## CdMoO6Ra2 (space group Fm-3m)
ML-DFT-r2SCAN results
distance to the next conduction band: 0.4 eV

## C2H4AgN3S2 (space group P21/c)
ML-r²SCAN+rVV10 results
distance to the next conduction band: 0.0 eV

## F6Hg3O2Sn (space group P-3m1)
ML-r²SCAN+rVV10 results
distance to the next conduction band: 2.8 eV

## C24H28S4O4 (space group P-1)
ML-r²SCAN+rVV10 results
distance to the next conduction band: 0.2 eV

## C12Li2Na10O6 (space group C2/c)
ML-r²SCAN+rVV10 results
distance to the next conduction band: 0.1 eV

## V(S2)(P2S6) (space group Cmmm)
ML-r²SCAN+rVV10 results
distance to the next conduction band: 0.0 eV

## O8SnSrV2 (space group P-3)
ML-DFT-r2SCAN results
distance to the next conduction band: 0.2 eV

## AgKMgS2 (space group P2/c)
ML-r²SCAN+rVV10 results
distance to the next conduction band: 0.4 eV

## C16H18N2O3 (space group P21)
ML-r²SCAN+rVV10 results
distance to the next conduction band: 0.0 eV

## ClFeH11SiSn11 (space group Cc)
ML-r²SCAN+rVV10 results
distance to the next conduction band: 0.1 eV

## Ba6Cd6O6Po3S2Se (space group P3m1)
ML-r²SCAN+rVV10 results
distance to the next conduction band: 0.5 eV

## Ag4Al3GaSe4Te4 (space group P-3m1)
ML-r²SCAN+rVV10 results
distance to the next conduction band: 0.7 eV

## C16H14N2OS2 (space group C2/c)
ML-r²SCAN+rVV10 results
distance to the next conduction band: 0.0 eV

## AgSbBr6 (space group P3)
ML-r²SCAN+rVV10 results
distance to the next conduction band: 3.2 eV

## Bi2O6Sn3 (space group C2/m)
ML-r²SCAN+rVV10 results
distance to the next conduction band: 0.7 eV

## C11H12ClNO4S (space group P-1)
ML-r²SCAN+rVV10 results
distance to the next conduction band: 0.1 eV

## BaBr9Cd2Cs3 (space group P21/c)
ML-r²SCAN+rVV10 results
distance to the next conduction band: 0.5 eV

## C16H15Cl3O2S (space group P-1)
ML-r²SCAN+rVV10 results
distance to the next conduction band: 0.1 eV

## O12P3Sc2Y (space group Pmc21)
ML-r²SCAN+rVV10 results
distance to the next conduction band: 0.0 eV

## Ag2Rb2S12Si2Ti (space group P-1)
ML-r²SCAN+rVV10 results
distance to the next conduction band: 0.0 eV

## GaI4K2Na (space group P2/m)
ML-r²SCAN+rVV10 results
distance to the next conduction band: 0.5 eV

## BiLi3Rb10S6Se2 (space group P-1)
ML-r²SCAN+rVV10 results
distance to the next conduction band: 0.2 eV

## Cr3Na2O12 (space group C2/c)
ML-DFT-r2SCAN results
distance to the next conduction band: 0.0 eV

## MgNaO6WY (space group P21)
ML-DFT-r2SCAN results
distance to the next conduction band: 0.0 eV

## Rb6S6U (space group R-3m)
ML-DFT-r2SCAN results
distance to the next conduction band: 0.1 eV

## C2LaO6Rb (space group R-3)
ML-DFT-r2SCAN results
distance to the next conduction band: 0.1 eV

## BeCr2GeTe4 (space group I-4)
ML-r²SCAN+rVV10 results
distance to the next conduction band: 0.8 eV

## Sr2Sb2O7 (space group Imma)
ML-DFT-r2SCAN results
distance to the next conduction band: 3.1 eV

## F6NbO2V (space group P-421m)
ML-r²SCAN+rVV10 results
distance to the next conduction band: 0.0 eV

## HfScMnIn2F11 (space group P-1)
ML-DFT-r2SCAN results
distance to the next conduction band: 0.4 eV

## F6PdSr (space group R-3)
ML-DFT-r2SCAN results
distance to the next conduction band: 0.0 eV

## K3NbIF13 (space group P4/m)
ML-DFT-r2SCAN results
distance to the next conduction band: 0.0 eV